Machine-learning estimates, not calculations

[surrogate r2SCAN+rVV10] Th(110) deposited on PdSi(101): work of separation = 2.87 J/m^2
[surrogate r2SCAN+rVV10] LaZn(110) deposited on Zr3Si(100): work of separation = 2.53 J/m^2
[surrogate r2SCAN+rVV10] NbP(101) deposited on MoSe2(0001) (remark: this method failed a lab check: work of separation): work of separation = 0.48 J/m^2
[surrogate r2SCAN+rVV10] Sr2Nb5O9(001) deposited on Ta2GaC(0001): work of separation = 2.07 J/m^2